Machine-learning estimates, not calculations

When Hf₅Al₃N(101̄0) [P6₃/mcm]/Ta₂B(001) [I4/mcm] is calculated with ML-estimated r²SCAN+rVV10, the W_sep is 4.07 J m-2.
We ran ML-estimated r²SCAN+rVV10 on Pmc21 ScAlN2(100) [wurtzite (11-20)] on P21 HfZrO4(10-2) [ferroelectric hafnia (210)] and found that its W_sep is 2.04 J m-2.